Estimates, from a fitted model

Columns: ML-estimated refraction index; ML-estimated thermal conductivity κ [W/m·K]; ML-estimated bandgap [eV]; ML-estimated bulk modulus B [GPa]
Ca3Ga2H12O12 (Ia-3d, cubic): 1.63 2.0 5.66 56
KSeCAs: 2.16 1.6 2.54 14.4
Cd0.3944Zn0.5916Te0.755Sb0.259: 3.04 1.6 1.35 46.2
Sc8Te13CrBr: 3.59 1.1 0.50 41.8
H12O15Si2Y6: 1.79 2.0 5.75 98
CaSrCuF6: 1.45 2.0 4.70 70
Ca2MgV2H4O10: 1.84 2.5 3.46 69
COSe: 1.68 4.1 4.97 5.9